Values estimated by a neural network for known or invented materials (not first-principles results)

[ML-r2SCAN] CaSrSi2O6 [C2/c]: c_V(298 K) = 0.622 J/g·K
[ML-r2SCAN] Sc6Bi5S [P-62m]: E_coh = 4.24 eV atom⁻¹